Surrogate-model predictions

CoAl (110)/CaF2 (110) (fluorite type) stack
functional: surrogate r2SCAN+rVV10
remark: this method failed a lab check: a work of adhesion's change between two substrates
interface separation energy: 0.58 J/m2

Fm-3m Cu(100) on Pc Ag2ZnSiO4(010)
functional: surrogate r2SCAN+rVV10
remark: this method failed a lab check: work of separation
work of separation per unit area: 1.74 J/m2

Pnma SrZnO2(001) on F-43m GaAs(100)
functional: surrogate r2SCAN+rVV10
work of separation per unit area: 1.26 J/m2

triclinic In4Sn3O12 (001) with an orthorhombic HfTe5 (010) overlayer
functional: surrogate r2SCAN+rVV10
remark: this method failed a lab check: work of separation
work of separation per unit area: 0.32 J/m2

tetragonal ZnSiAs2 (110) with a pyrochlore-type La2Zr2O7 (110) overlayer
functional: surrogate r2SCAN+rVV10
work of separation per unit area: 0.94 J/m2

Pm-3m YbPd(110) on Fm-3m Co(100)
functional: surrogate r2SCAN+rVV10
work of separation per unit area: 2.68 J/m2

Fm-3m CdO(100) on Ibam Ba2ZnAs2(010)
functional: surrogate r2SCAN+rVV10
work of separation per unit area: 0.83 J/m2

hexagonal MoP (10-11) with a monoclinic HfTe3 (001) overlayer
functional: surrogate r2SCAN+rVV10
work of separation per unit area: 1.43 J/m2

rhombohedral Al2O3 (01-12) with a rhombohedral Ga2O3 (01-12) overlayer
functional: surrogate r2SCAN+rVV10
work of separation per unit area: 3.98 J/m2

Nb (110)/InTaO4 (010) (wolframite type) stack
functional: surrogate r2SCAN+rVV10
remark: this method failed a lab check: a work of adhesion's change between two substrates
interface separation energy: 2.71 J/m2

trigonal Sc2C (01-11) with an orthorhombic Cr3C2 (001) overlayer
functional: surrogate r2SCAN+rVV10
work of separation per unit area: 3.44 J/m2

Pnma Nb2C(201) on Fm-3m TiC(100)
functional: surrogate r2SCAN+rVV10
work of separation per unit area: 3.93 J/m2